Estimates from a network trained on simulations (not calculations):

At the ML-r2SCAN+rVV10 on a learned potential's paths level, Mg diffusing interstitially in ordered Mg0.25Zn0.75Te in P-43m, no. 215 (ion charge: 2, path: the easiest) shows a migration barrier of 0.6 eV.
According to ML-r2SCAN with HSE06 band edges, substitutional Mg on the Er site in ErBi2O4F in P4/mmm, no. 123 (remark: further charges may be stable; 4f levels left out) has a (−1/0) acceptor level above the valence band of 0.4 eV.
At the ML-r2SCAN+rVV10 level, X2 oxyorthosilicate-structured Y2SiO5(001) covered by TiN(001) (remark: this method failed a lab check) shows a work of separation W_sep of 1.1 J/m².
At the ML-DFT-r2SCAN level, Ca3Ni4Ge2 in C2/m, no. 12 shows a ΔHf of -0.4 eV/atom.
According to ML-r2SCAN+rVV10, the (110) surface of MgSc in Pm-3m has an E_vac − EF of 3.8 eV.
According to ML-r2SCAN+U, Li2GaFe3AuO7 in P-1, no. 2 has a modulus of elasticity in shear of 55 GPa.
According to ML-HSE06 + SOC, the interface of ZnTe with Al0.6875Ga0.3125Sb on In0.875Al0.125Sb(001) (remark: this method failed a lab check) has a valence band discontinuity ΔEv (positive if higher in ZnTe) of -0.4 eV.
At the ML-r2SCAN with HSE06 band edges level, AlGaN2(0001) contacted by ZrMo2 (remark: this method failed a lab check) shows a Schottky barrier Φn of 1.1 eV.
According to ML-DFT-r2SCAN, Mg3MoO6 in R3 (at 300 K) has a kL (no isotope scattering) of 7 W/mK.
At the ML-DD-RSH-CAM level, Co on Hf's site in Ca6HfO8 in Fm-3m (remark: further charges may be stable) shows a (0/+1) donor level above the valence band of 1.7 eV.
According to an ML model of a dielectric-dependent hybrid + SOC, β-Al0.5In0.25Ga1.25O3/β-AlIn0.25Ga0.75O3 on β-AlGaO3(010) (remark: this method failed a lab check) has a valence band discontinuity ΔEv (positive if higher in β-Al0.5In0.25Ga1.25O3) of 0.2 eV.
At the ML-HSE06 + SOC level, the interface of Si0.21875Ge0.78125 with Si0.375Ge0.625 on Si0.75Ge0.25(001) (remark: this method failed a lab check) shows a conduction band discontinuity ΔEc (positive if higher in Si0.375Ge0.625) of -0.1 eV.
At the ML-r2SCAN+rVV10 level, melt-quenched amorphous Sn23.9Ti7.8Zn2.4O65.9 (remark: a learned potential made the glass) shows a ΔEf of -2.1 eV/atom.
According to ML-DFT-HSE06, ScPaTiO6 in P-31c, no. 163 has a predicted bandgap energy of 4.6 eV.
According to ML-DFT-r2SCAN, Ba6N2Te3(10-14) in R-3c, no. 167 has an E_vac − E_VBM of 3.2 eV.
At the ML-DFT-r2SCAN level, Ga3PSe3 in Pmn21, no. 31 shows a static k value of 11.